Predictions of a model fitted to DFT for known or invented materials

ML-r²SCAN run on As3Cr4Te(201) surface [Cmmm, #65] finished: mean in-plane tensile surface stress = 1.26 N/m
ML-r²SCAN run on BaCaScNbO6 [Fm-3m], (110) surface finished: mean in-plane tensile surface stress = 0.27 N/m
ML-r²SCAN run on Sr2CuAgSi2 [P-6m2], (11-24) surface finished: mean in-plane tensile surface stress = 0.08 N/m
ML-r²SCAN run on AlAsS3Zn2(001) surface [P-1, #2] finished: mean in-plane tensile surface stress = 0.11 N/m